Rough figures, taken from calculations and perturbed at random.

Turning to a C atom occupying an O lattice site complexed with a Fe atom occupying a Ga lattice site in β-Ga$_2$O$_3$, the approximate r²SCAN association energy (energy released on pairing) for C$_{\mathrm{O}}$[-1] + Fe$_{\mathrm{Ga}}$[-1] -> (C$_{\mathrm{O}}$-Fe$_{\mathrm{Ga}}$)[-2] amounts to -0.05 eV.
Q: What is the approximate r²SCAN activation energy for diffusion for vacancy-mediated Mn diffusion on the Ru sublattice in Ru (P6$_3$/mmc, hcp)? A: about 4.8 eV.
With approximate r2SCAN+rVV10, the unrelaxed separation energy per unit area for monolayer WS2 on Ir(111) is about 1.28 J/m2.
Question: For Te_Sb at the InAs/GaSb(001) interface (at a coverage of 1.33 × 10¹⁴ atoms cm⁻²), what is the relative energy E$_{rel}$ at the antimony site in the 1st atomic plane of GaSb (main interface site taken as zero) in approximate r²SCAN? Answer: about -0.04 eV.
Applied to Mo on Ga's site in β-Ga2O3 (C2/m), approximate HSE06 gives the E$_{CBM}$ - E(+1/0) as 1.1 eV.
The predicted minimum computed energy of the pair at 4.03 Å relative to the pair at its shortest separation (total charge -2) for a N atom occupying an O lattice site complexed with a N atom occupying an O lattice site in HfSiO$_4$ (I4$_1$/amd), using approximate r²SCAN, is about 0.2 eV.
Entry for a Na atom occupying a Sn lattice site complexed with a Na atom occupying a Sn lattice site in tetragonal SnO: approximate HSE06 association energy (energy released on pairing) for neutral pair from neutral constituents = about 0.04 eV.
Result for the cubic AlSb (110)/tetragonal XeF$_2$ (101) heterojunction, approximate r2SCAN+rVV10 with HSE06 band edges level, VBM of AlSb relative to XeF$_2$: 2.0 eV.
[approximate r2SCAN with hybrid band edges] The VBM of WSe$_2$ relative to GaScO$_3$ for amorphous GaScO3 on monolayer WSe2 (remark: a learned potential made the glass; this method failed its lab check) is 2.44 eV.
The table lists the approximate r2SCAN with HSE06 band edges E$_c$ − E$_F$ at the interface for the Nb$_3$Sb/Ge (110) metal-semiconductor junction (remark: this method failed its lab check) as about 0.14 eV.
Approximate HSE06 barrier to migration in the [0 0 1] direction for Be migration by the interstitial mechanism in Si3N4 (P63/m, β-phase, charge +2): about 0.00 eV.
For the ΔG$_{seg}$ at grain boundaries of Ir alloyed with Pb (T = 750 K), approximate r²SCAN yields -1.38 eV.
Q: What is the approximate dielectric-dependent hybrid + spin-orbit coupling VBM of KTa$_{0.5}$Sb$_{0.5}$O$_3$ relative to KTa$_{0.5}$Nb$_{0.5}$O$_3$ for the KSb$_{0.5}$Ta$_{0.5}$O$_3$/KNb$_{0.5}$Ta$_{0.5}$O$_3$ heterojunction, pseudomorphic on SrTiO$_3$(001)? A: -0.47 eV.
